# Predictions of a model fitted to DFT for possibly hypothetical materials (not simulated directly)

| crystal | space group | method | remark | highest-frequency Γ mode without LO–TO splitting [1/cm] |
|---|---|---|---|---|
| tetragonal LaBi2O4Se | P4/mmm | ML-r2SCAN | without LO-TO splitting | 496 |
| K3AuO4 | I-42m | ML-r2SCAN+U | without LO-TO splitting | 655 |